Properties predicted by machine learning for possibly hypothetical materials:

- barium iridium oxide (Ba<sub>3</sub>Ir<sub>2</sub>O<sub>9</sub>) (P4/mnc, No. 128): ML-HSE06 estimated VBM–CBM gap 1.89 eV
- thallium zirconium oxide (Tl<sub>4</sub>ZrO<sub>4</sub>) (I-4, No. 82): ML-HSE06 estimated VBM–CBM gap 2.57 eV
- H14C18N2O5F8 (P4/n): ML-HSE06 estimated VBM–CBM gap 4.76 eV
- KCdAsBr6 (P312): ML-HSE06 estimated VBM–CBM gap 3.82 eV
- cesium potassium mercury fluoride (Cs<sub>2</sub>KHg<sub>3</sub>F<sub>12</sub>) (R-3, No. 148): ML-HSE06 estimated VBM–CBM gap 1.04 eV
- Sr<sub>2</sub>NiSeAs<sub>2</sub> (P-6m2, No. 187): ML-HSE06 estimated VBM–CBM gap 0.00 eV
- NaLi<sub>9</sub>GeTeO<sub>10</sub> (Pnn2, No. 34): ML-HSE06 estimated VBM–CBM gap 4.90 eV
- RhSnS (Pbca): ML-HSE06 estimated VBM–CBM gap 0.74 eV
- MgAg2Au9 (P4/mmm): ML-HSE06 estimated VBM–CBM gap 0.00 eV
- Zn<sub>4</sub>Ga<sub>4</sub>Te<sub>5</sub>S<sub>5</sub> (Pca2<sub>1</sub>, No. 29): ML-G0W0 with spin-orbit coupling estimated VBM–CBM gap 2.29 eV
- Na5USe5 (C2/m): ML-HSE06 estimated VBM–CBM gap 2.09 eV
- NiCu<sub>2</sub>GeP<sub>4</sub> (P1, No. 1): ML-HSE06 estimated VBM–CBM gap 0.00 eV
- TeF<sub>6</sub> (P-4m2, No. 115): ML-HSE06 estimated VBM–CBM gap 6.88 eV
- Ca<sub>3</sub>MnAl<sub>3</sub>VSi<sub>2</sub>O<sub>16</sub> (C2/m, No. 12): ML-HSE06 estimated VBM–CBM gap 3.04 eV
- MnFeNi2PIrO10 (P63mc): ML-HSE06 estimated VBM–CBM gap 1.09 eV
- Sc7C2O6 (P4/n): ML-HSE06 estimated VBM–CBM gap 0.00 eV
- sodium copper oxide (NaCuO<sub>2</sub>) (I4<sub>1</sub>22, No. 98): ML-HSE06 estimated VBM–CBM gap 2.67 eV
- Cu2AuAsS4 (I-42m): ML-HSE06 estimated VBM–CBM gap 0.66 eV
- cesium calcium tin selenide (Cs<sub>2</sub>CaSnSe<sub>4</sub>) (I-42m, No. 121): ML-HSE06 estimated VBM–CBM gap 3.17 eV
- calcium magnesium arsenide (Ca<sub>2</sub>MgAs<sub>2</sub>) (P4<sub>2</sub>/mcm, No. 132): ML-HSE06 estimated VBM–CBM gap 1.56 eV
- MgZn<sub>2</sub>Ag<sub>3</sub>B<sub>3</sub>Se<sub>9</sub> (P4/n, No. 85): ML-HSE06 estimated VBM–CBM gap 2.45 eV
- potassium lanthanum bismuth sulfide (K<sub>4</sub>La<sub>3</sub>BiS<sub>8</sub>) (R-3m, No. 166): an ML model of an optimally tuned hybrid with spin-orbit coupling estimated VBM–CBM gap 3.57 eV
- Ba14Mn7VCu21As29 (P31m): ML-HSE06 estimated VBM–CBM gap 0.00 eV
- Li5Y6Zn2Mo2N13 (P42): ML-HSE06 estimated VBM–CBM gap 2.29 eV
- CsSi<sub>2</sub>TeAs<sub>3</sub> (Amm2, No. 38): ML-HSE06 estimated VBM–CBM gap 1.63 eV
- rubidium uranium vanadium oxide (RbUV<sub>3</sub>O<sub>11</sub>) (P2<sub>1</sub>/c, No. 14): ML-HSE06 estimated VBM–CBM gap 3.80 eV
- In<sub>3</sub>PS<sub>3</sub> (Pmn2<sub>1</sub>, No. 31): ML-DD-RSH-CAM with spin-orbit coupling estimated VBM–CBM gap 2.15 eV
- PtGa<sub>24</sub>C<sub>7</sub>N<sub>32</sub> (P1, No. 1): ML-HSE06 estimated VBM–CBM gap 1.71 eV
- Cu3VSe2S2 (Cmm2): ML-HSE06+D3 estimated VBM–CBM gap 1.79 eV
- Sr<sub>2</sub>Ta<sub>2</sub>V<sub>2</sub>B<sub>2</sub>O<sub>15</sub> (P2<sub>1</sub>, No. 4): ML-HSE06 estimated VBM–CBM gap 4.30 eV
- Cs<sub>2</sub>MgP<sub>2</sub>Te<sub>6</sub> (C222<sub>1</sub>, No. 20): ML-DD-r2SCANH with spin-orbit coupling estimated VBM–CBM gap 1.89 eV
- magnesium tin selenide (Mg<sub>2</sub>SnSe<sub>4</sub>) (Cmmm, No. 65): ML-HSE06 estimated VBM–CBM gap 1.33 eV